Properties predicted by machine learning for materials that may not exist (not calculations)

Q: What does ML-DFT-r2SCAN give for Sc6MnLu (Amm2)?
A: The predicted band gap is 0.00 eV.

Task: estimate the ML-DFT-r2SCAN result for Sc4Al2O9 (P21/c).
Answer: predicted band gap 4.90 eV